Estimates for ideal, clean interfaces

* R-3c LaCuO3(11-20) on F-43m HfPdSn(110): surrogate r2SCAN+rVV10 (remark: this method failed a lab check: work of separation) work per unit area to separate the interface into two free surfaces 3.91 J m-2
* Os(0001) on N-ended TaN(10−12) (tungsten carbide structure): surrogate r2SCAN+rVV10 (remark: this method has passed no lab check, and failed one on pairs that react) reversible work per unit area to separate the interface into two free surfaces 3.13 J m-2
* Tb2O2Te (101) on top of Sr4As2O (101): surrogate r2SCAN+rVV10 work per unit area to separate the interface into two free surfaces 0.95 J m-2
* V (110) on top of VRh3 (110): surrogate r2SCAN+rVV10 work per unit area to separate the interface into two free surfaces 5.27 J m-2